Machine-learning estimates, not calculations

When interstitial Mn next to interstitial O in HfZrO4 (Pc) (an ordered alloy) is calculated with estimated HSE06 (remark: shallow levels aren't counted), the E(3+/2+) - E_VBM is 1.65 eV.

We ran ML-predicted HSE06 on the complex formed by an Y atom occupying a Be lattice site and a Li interstitial (Y_Be–Li_i) in wurtzite BeO (P6_3mc) (remark: shallow levels aren't counted) and found that its E(2+/0) - E_VBM is 6.68 eV.

When the complex formed by a F atom occupying a S lattice site and a K interstitial (F_S–K_i) in 2H-WS2 (P6_3/mmc) is calculated with ML-predicted HSE06 (remark: shallow levels aren't counted), the E(1+/0) - E_VBM is 0.75 eV.

We ran ML-estimated r2SCAN on interstitial Si (Si_i) diffusion in zinc-blende ZnS (+2 charge state) and found that its migration barrier is 0.88 eV.

We ran surrogate HSE06 on Zn on Si's site next to interstitial K in α-quartz SiO2 (P3221) and found that its complex binding energy for Zn_Si′ + K_i^• -> (Zn_Si–K_i)^× (positive = bound) is 1.74 eV.

When the complex formed by a Ba atom occupying a Hf lattice site and a Be atom occupying a Hf lattice site (Ba_Hf–Be_Hf) in monoclinic HfO2 (P2_1/c) is calculated with ML-HSE06, the complex binding energy for neutral defects (positive = bound) is 2.59 eV.

We ran ML-HSE06 on the complex formed by a Cu atom occupying a Ti lattice site and a Zr atom occupying a Ti lattice site (Cu_Ti–Zr_Ti) in tetragonal SrTiO3 and found that its complex binding energy for Cu_Ti′′ + Zr_Ti^× -> (Cu_Ti–Zr_Ti)′′ (positive = bound) is -0.06 eV.

We ran surrogate HSE06 on the complex formed by a Cl atom occupying a N lattice site and interstitial N (Cl_N–N_i) in GaN and found that its complex binding energy for neutral defects (positive = bound) is 1.92 eV.

We ran ML-predicted HSE06 on In on Ge's site next to Te on Ge's site in diamond-cubic Ge (Fd-3m) and found that its complex binding energy for neutral defects (positive = bound) is 1.63 eV.

We ran ML-predicted HSE06 on Ge on Ga's site next to interstitial K in beta-Ga2O3 (C2/m) and found that its complex binding energy for Fermi level at the host's own trapped hole's level (positive = bound) is -0.36 eV.

We ran ML-predicted HSE06 on the complex formed by a Mg atom occupying a Si lattice site and a Sc atom occupying a Si lattice site (Mg_Si–Sc_Si) in beta-Si3N4 (remark: shallow levels aren't counted) and found that its E(2-/3-) - E_VBM is 2.44 eV.

We ran ML-HSE06 on the complex formed by an Al atom occupying a Si lattice site and a Sn atom occupying a Hf lattice site (Al_Si–Sn_Hf) in zircon-type HfSiO4 (remark: shallow levels aren't counted) and found that its E_CBM - E(1-/3-) is 1.65 eV.

We ran estimated HSE06 on the complex formed by a Mn atom occupying an Al lattice site and a Sn atom occupying an Al lattice site (Mn_Al–Sn_Al) in AlN and found that its complex binding energy for Mn_Al′ + Sn_Al′ -> (Mn_Al–Sn_Al)′′ (positive = bound) is -0.21 eV.

We ran ML-HSE06 on the complex formed by a C atom occupying an O lattice site and a S atom occupying an O lattice site (C_O–S_O) in MgO and found that its complex binding energy for C_O^•••••• + S_O^× -> (C_O–S_O)^•••••• (positive = bound) is 1.21 eV.

When the complex formed by a Se atom occupying an O lattice site and a Sn atom occupying a Ge lattice site (Se_O–Sn_Ge) in rutile GeO2 is calculated with surrogate HSE06, the complex binding energy for neutral defects (positive = bound) is -0.17 eV.

We ran surrogate HSE06 on Ti on B's site next to a vacancy of N in BN (F-43m) and found that its complex binding energy for Ti_B^• + Vac_N^• -> (Ti_B–Vac_N)^•• (positive = bound) is 0.95 eV.

We ran surrogate HSE06 on interstitial P (P_i) diffusion in GaSb (-1 charge state) and found that its migration barrier is 0.89 eV.

We ran ML-predicted HSE06 on the complex formed by a Sc atom occupying a Ga lattice site and a Ga vacancy defect (Sc_Ga–Vac_Ga) in CuAu-type InGaAs2 (an ordered alloy) and found that its complex binding energy for Sc_Ga^× + Vac_Ga′′′ -> (Sc_Ga–Vac_Ga)′′′ (positive = bound) is 0.07 eV.

We ran surrogate HSE06 on the complex formed by a Hf atom occupying a Si lattice site and Si on the N site (Hf_Si–Si_N) in sinoite (Si2N2O) and found that its complex binding energy for Hf_Si^× + Si_N^× -> (Hf_Si–Si_N)^× (positive = bound) is 0.16 eV.

We ran estimated HSE06 on the complex formed by a C atom occupying an O lattice site and a Sb atom occupying a Sn lattice site (C_O–Sb_Sn) in rutile SnO2 (remark: shallow levels aren't counted) and found that its E(7+/5+) - E_VBM is 0.51 eV.

We ran ML-HSE06 on the complex formed by an Al atom occupying an In lattice site and a Mo atom occupying an In lattice site (Al_In–Mo_In) in c-In2O3 and found that its complex binding energy for Al_In^× + Mo_In^••• -> (Al_In–Mo_In)^••• (positive = bound) is 0.2 eV.

We ran estimated HSE06 on interstitial Li next to interstitial Ni in α-Al2O3 (R-3c) and found that its complex binding energy for Li_i^• + Ni_i′ -> (Li_i–Ni_i)^× (positive = bound) is 1.07 eV.

We ran estimated HSE06 on the complex formed by substitutional Pd and a Fe interstitial (Pd_Si–Fe_i) in Si and found that its complex binding energy for Pd_Si^× + Fe_i^× -> (Pd_Si–Fe_i)^× (positive = bound) is 0.98 eV.

When interstitial vanadium diffusion in 4H-SiC (+2 charge state) is calculated with ML-HSE06, the migration barrier is 2.93 eV.

When the complex formed by a Lu atom occupying a Zn lattice site and a Mn atom occupying an In lattice site (Lu_Zn–Mn_In) in monoclinic InGaZnO4 (P2/m) (an ordered alloy) is calculated with estimated HSE06, the complex binding energy for Lu_Zn^• + Mn_In^× -> (Lu_Zn–Mn_In)^• (positive = bound) is 0.15 eV.

When the complex formed by substitutional F and a Cl interstitial (F_C–Cl_i) in diamond (C) is calculated with ML-estimated HSE06 (remark: shallow levels aren't counted), the E(1+/0) - E_VBM is 1.66 eV.

When diffusion of Ti-site Fe via Ti vacancies in rutile TiO2 (neutral) is calculated with ML-estimated r2SCAN, the migration barrier is 1.86 eV.

We ran ML-HSE06 on Mo on Zr's site next to Ti on Si's site in ZrSiO4 (I41/amd) and found that its complex binding energy for Mo_Zr′ + Ti_Si′′ -> (Mo_Zr–Ti_Si)′′′ (positive = bound) is 0.13 eV.

We ran surrogate r2SCAN on diffusion of W-site Li via W vacancies in W and found that its migration barrier is 1.76 eV.

When the complex formed by a Ta atom occupying a Zn lattice site and a Mn interstitial (Ta_Zn–Mn_i) in ZnO is calculated with surrogate HSE06, the complex binding energy for Ta_Zn^•• + Mn_i^• -> (Ta_Zn–Mn_i)^••• (positive = bound) is -0.21 eV.

We ran ML-r2SCAN on diffusion of C-site Ag via C vacancies in rock-salt TaC and found that its migration barrier is 4.04 eV.

When the complex formed by an Al atom occupying a Zr lattice site and a Zr vacancy defect (Al_Zr–Vac_Zr) in monoclinic ZrO2 is calculated with ML-predicted HSE06, the complex binding energy for neutral defects (positive = bound) is 1.09 eV.